Rough figures, taken from calculations and perturbed at random.

Approximate HSE06 + SOC puts the electron barrier from the first layer into the second for the Al<sub>0.8125</sub>Ga<sub>0.1875</sub>As<sub>0.6875</sub>Sb<sub>0.3125</sub>/In<sub>0.75</sub>Ga<sub>0.25</sub>P<sub>0.875</sub>Sb<sub>0.125</sub> heterojunction (substrate: InP(001)) at -0.2 eV.
With approximate HSE06 + SOC, the electron barrier from the first layer into the second for the InAs/In<sub>0.625</sub>Ga<sub>0.375</sub>As<sub>0.75</sub>Sb<sub>0.25</sub> heterojunction (substrate: InAs(001)) is 0.09 eV.
At the approximate r2SCAN+rVV10 with HSE06 band edges level, the hole barrier for Fm-3m VH2(110) on Cmme Pb2OClF(001) (remark: this method failed a lab check: a barrier's change between two metals on one substrate) is about 3.16 eV.
Property: transition level above valence band (-3/-4); system: substitutional W on the Hf site in o-hafnium oxide (Pca2<sub>1</sub>, orthorhombic) (remark: some electrons of W_Hf(-4) may be the host's own); approximate HSE06 value: 4.85 eV.
For GaAs on Ge(110) with C incorporated on Ge sites at the interface (sheet concentration of 1.46×10¹⁴ atoms/cm²), the shift of the band offsets (GaAs less Ge) at the approximate HSE06 level of theory is 0.02 eV.
This section concerns Br migration by the interstitial mechanism in GaN (P63mc, wurtzite, charge +1) (remark: In r2SCAN a form with the displaced host atom further from the guest, or the host further rearranged, lies up to 0.2 eV below the lowest compact form), whose upper bound on the migration barrier (in all three dimensions) in approximate r2SCAN is 1.3 eV.
For SrCaSi (100) on a Rb<sub>2</sub>P<sub>3</sub> (001) substrate, we find the approximate r2SCAN+rVV10 with HSE06 band edges conduction offset (film less substrate) to be -0.1 eV.
With approximate r2SCAN+rVV10 with HSE06 band edges, the valence offset (film less substrate) for SrS (100) on a PdS<sub>2</sub> (001) substrate is about -0.66 eV.
Approximate r2SCAN+rVV10 with HSE06 band edges puts the electron barrier for TiSi<sub>2</sub> (010) [Fddd] on a Sb<sub>2</sub>Te<sub>3</sub> (0001) substrate (remark: this method failed a lab check: a barrier's change between two metals on one substrate) at about -0.09 eV.
Approximate r2SCAN predicts the binding energy (positive if they attract) (B_Al(0) + v_Al(-2) → B_Al–v_Al(-2)) for a pair made of an Al-site vacancy and substitutional B on the Al site in 2H-aluminum nitride (remark: B_Al–v_Al can rearrange into a lower defect; v_Al can rearrange into a lower defect) to be 0.0 eV.
Q: What is the approximate r2SCAN upper bound on the migration barrier (in all three dimensions) for Ca hopping between interstitial positions in wurtzite aluminum nitride (charge state +2)? A: about 1.72 eV.
If you need the segregation energy (from the interior of GaAs) for In in place of Al or Ga at the interface of Al0.25Ga0.75As on GaAs(001) (0.78×10¹⁴ per cm²), approximate r2SCAN gives about -0.03 eV.
For the segregation energy from the bulk of In for Si in plane 1 (site 1, with 3 Ti and 3 Si as neighbours) at a contact of amorphous Ti0.50Si0.50 on Si, sample 11, approximate r2SCAN (VASP, unrelaxed, k points: 4, spin orbit: False) yields about -1.37 eV.
